Estimates for ideal, clean interfaces

| crystal | theory | work of separation [J/m²] |
|---|---|---|
| cubic SrF2 (111)/tetragonal Ga2Te5 (100) | ML-predicted r2SCAN+rVV10 | 0.21 |
| rhombohedral AgScO2 (01-12)/hexagonal BeO (11-20) | ML-predicted r2SCAN+rVV10 | 1.72 |